Estimates from a network trained on simulations

We ran ML-r2SCAN+rVV10 on orthorhombic YCu3Sc2S6 (space group Pnma) and found that its mean κ_lat at 300 K with no phonon–isotope scattering (r2SCAN phonon BTE) is 1.35 W/mK.
We ran ML-r2SCAN meta-GGA on trigonal LaAgHf2N4 (space group P-3m1) and found that its electron effective mass m* is 0.70 m0.
We ran ML-r2SCAN meta-GGA on amorphous SiO2/HfO2 with an oxide layer of Tb (remark: a learned potential made the glass; this method failed a lab check; the HfO2 is largely crystalline) and found that its shift in threshold voltage is -0.410 V.
We ran ML-r2SCAN meta-GGA on rhombohedral BaMg2Pd9 (space group R-3m) and found that its B_0 is 117 GPa.
When the O vacancy (V_O) in hexagonal SiO2 (space group P6522) (in the growth that favours it most) is calculated with ML-r2SCAN with HSE06 band edges (remark: further charges may be stable), the defect formation energy with E_F halfway between the VBM and CBM is 1.30 eV.
When orthorhombic HgZnBeTe3 (space group C2221) is calculated with ML-r2SCAN+rVV10, the estimated bandgap energy is 1.47 eV.
When a La atom occupying a Hg lattice site (La_Hg) in orthorhombic ordered Hg0.5Zn0.5S (space group Pmn21) is calculated with ML-DD-RSH-CAM (remark: further charges may be stable), the (+/0) donor level above the valence band is 1.89 eV.
When Ca(001) on CaZrO3(001) (orthorhombic perovskite structure) is calculated with ML-r2SCAN+rVV10 with HSE06 band edges, the Schottky barrier Φ_n is 0.68 eV.
When migration of the O vacancy in orthorhombic K2Cr5Ag3Ir5O30 (space group Amm2) (path: the easiest) is calculated with ML-r2SCAN on a learned potential's paths, the migration barrier is 1.03 eV.
When the (211) surface of Ba5GaAg2 (space group I4/mcm) is calculated with ML-r2SCAN meta-GGA, the E_vac − E_F is 2.34 eV.
When Sr5Si7Te3O28 (space group P312) is calculated with ML-r2SCAN+rVV10, the electron effective mass m* is 0.71 m0.
We ran ML-r2SCAN+rVV10 on tetragonal SrRe2Sb12Rh5 (space group P42/mnm) and found that its bare plasma frequency ω_pl is 1.98 eV.